Machine-learning estimates, not calculations

hexagonal GaN, Lu_Ga-Se_N pair
functional: surrogate HSE06
E_B (neutral): -0.19 eV

4H-SiC, Ga on C's site next to P on Si's site
functional: ML-estimated HSE06
binding energy (positive if they attract) (Ga_C(+1) + P_Si(+1) → Ga_C–P_Si(+2)): 0.34 eV

Si-I, B_Si-Pd_Si pair
functional: ML-estimated HSE06
binding energy (positive if they attract) (between neutral defects): 0.8 eV

β-Si3N4, Sn_Si-Te_N complex
functional: estimated HSE06
remark: shallow levels aren't counted
+2/+1 ionization level above the VBM: 0.51 eV

zinc-blende ZnS, first-neighbour pair formed by Ta substituting for Zn and the Hf-on-Zn substitution
functional: ML-predicted HSE06
reaction energy gain for Hf_Zn(+2) + Ta_Zn(+1) → Hf_Zn–Ta_Zn(+3): -0.67 eV

alpha-quartz SiO2 (P3221), Zn substituting for Si paired with a single Na interstitial at nearest-neighbour distance
functional: ML-estimated HSE06
association energy for Zn_Si(-1) + Na_i(+1) → Zn_Si–Na_i(0): 1.64 eV

monoclinic HfO2, B on the Hf sublattice with an extra Fe atom between lattice sites as its nearest neighbour
functional: ML-predicted HSE06
complex binding energy with E_F at the conduction band's bottom: 1.41 eV

θ-Al2O3, complex of the Mo_Al substitutional defect and Be occupying one Al site at nearest-neighbour separation
functional: ML-predicted HSE06
remark: shallow levels aren't counted
transition level for +1/0 relative to the VBM: 2.47 eV

fluorite CaF2, N_F-Sn_Ca complex
functional: ML-predicted HSE06
binding energy of the pair in charge state -4: -0.59 eV

β-Ga2O3 (C2/m), Zn-on-Ga substitution with one B atom in place of a host Ga atom as its nearest neighbour
functional: ML-estimated HSE06
complex binding energy with E_F at the host's own trapped hole's level: 0.23 eV

C (Fd-3m), Bi substituting for C next to a Fe interstitial
functional: ML-estimated HSE06
remark: shallow levels aren't counted
+2/+1 charge-state transition energy above the VBM: 1.59 eV

w-AlN, Te on N's site next to a vacancy of Al
functional: estimated HSE06
binding energy (positive if they attract) (Fermi level at mid-gap): 4.44 eV